Estimates for ideal, clean interfaces

At the ML-estimated r²SCAN+rVV10 level, Fm-3m TiN(100) with a Fm-3m PaAs(100) overlayer shows a W_sep of 1.5 J/m2.